Estimates, from a fitted model

Columns: ML-estimated melting point [kelvins]; ML-estimated formation enthalpy [eV/atom]; ML-estimated elastic modulus [GPa]; ML-estimated atomic volume [Å³ per atom]; ML-estimated isotropic shear modulus [GPa]
CsTaS2 (P63/mmc, no. 194), 1691 -1.32 104 22 41
YbF2, 1670 -4.04 98 14.6 38
Cs9SbTe6, 941 -1.07 14.8 49 5.7
TiNi5, 1572 -0.30 239 11.6 90
Tl2Sn2P2SeS6, 809 -0.43 28.3 26 11
Li7Tl2, 697 -0.22 28.3 18.6 12
K2Sb3Te3OsBr9, 592 -0.72 18.4 33 7.2
Ni3CO4, 1661 -1.20 173 9.5 68
CaGe2Ir2, 1852 -0.67 160 17.8 62
Tl2Sn(BS3)2, 872 -0.48 32.0 23 13
AuCu2Ge2, 830 -0.02 94 15.3 33
As4Ge9, 820 -0.02 88 22 36
GaS0.7Se0.3, 1233 -1.02 52 22 21
Er26Ru8Al9, 1311 -0.48 93 23 35
Se5Ba2, 1142 -1.37 45.8 30 18
Ga9Fe, 654 -0.12 114 17.2 43
Li3PrCl6, 812 -2.36 38.2 21 15
ScGe2Pd2 (I4/mmm, no. 139), 1470 -0.74 95 16.9 34
CaAl2Sb2O7, 1453 -2.63 75 15.2 28
Dy4WO8, 2446 -3.49 187 13.4 72
Sr4As1.95P0.65, 1718 -1.22 55 31 22
MgNb5, 1808 0.05 106 18.5 38
Gd2Ag (Pnma, no. 62), 1142 -0.22 48.5 28 18
OF, 105 -0.08 10.6 14.7 4.2
Rb2FeGeSe4, 1011 -0.87 26.4 30 10
NiGa2, 1051 -0.34 116 14.8 44
Cs3P2Cl9, 733 -1.46 17.2 31 6.9
K2Sr3Au6F26, 745 -2.15 28.8 16.3 11
Tl2AgI7, 545 -0.34 16.6 39 6.2
Yb7Pd3, 1030 -0.61 40.7 28 15
YPb, 1717 -0.68 83 28 32
Ba(SbO2)2, 1145 -2.04 41.4 19.7 17